The numbers that follow are not calculations or measurements: all are machine-learned estimates of what the specified method would give. Some random noise has been added.

This section concerns an extra Mn atom between lattice sites as a nearest neighbour of B at an interstitial site in La2O3 (P-3m1), whose association energy (energy released on pairing, with all species neutral) in ML-HSE06 is about 1.9 eV.
Going by ML-HSE06, the defect-defect binding energy for Y on the C sublattice and the F interstitial on neighbouring sites in C (remark: all defects neutral) should be 2.6 eV.
If ML-HSE06 is used for Bi occupying one O site adjacent to one As atom in place of a host O atom in HfZrO4, the resulting binding energy (neutral pair relative to its separate neutral parts, positive if bound) is about 2.3 eV.
The entry for the nearest-neighbour configuration of a single Au interstitial and the Ni_i defect in CdTe (F-43m) (remark: all defects neutral) records the ML-HSE06 binding energy as 1.00 eV.
If ML-HSE06 is used for a single Au atom replacing In adjacent to an extra B atom between lattice sites in In0.5Ga0.5As, with In and Ga in alternate (001) planes (the real alloy is mostly random), the resulting pair binding energy (neutral charge states, negative if unbound) is about 1.90 eV.
Based on ML-HSE06, the complex binding energy (sum of the two neutral formation energies minus that of the neutral pair) for a complex of the As_Al substitutional defect and a single O vacancy at nearest-neighbour separation in α-Al2O3 is estimated at 2.6 eV.
If ML-HSE06 is used for In on the Si sublattice directly beside a vacancy left by a missing Si atom in ZrSiO4 (I41/amd), the resulting neutral complex binding energy is 3.0 eV.
In ML-HSE06, the pair binding energy (neutral charge states, negative if unbound) associated with the nearest-neighbour configuration of the Sr-on-Si substitution and a vacancy left by a missing C atom in 4H-SiC is 5.6 eV.
Using ML-HSE06, we find that the complex binding energy (sum of the two neutral formation energies minus that of the neutral pair) for a complex of Fe at an interstitial site and Ru on the Hf sublattice at nearest-neighbour separation in HfO2 (P21/c) is about 5.3 eV.
With the ML-HSE06 functional, the defect-defect binding energy for vanadium at an interstitial site with a single Si atom replacing O as its nearest neighbour in α-Al2O3 (remark: all defects neutral) works out to about 5.2 eV.
Note that the ML-HSE06 neutral-state binding energy for interstitial S directly beside the O monovacancy in θ-Al2O3 is about 8.4 eV.
